SnO2-GeO2 glass (molar ratio 90:10) by ML-r²SCAN+rVV10 (remark: a learned potential made the glass) => mass per unit volume 6.37 g/cm³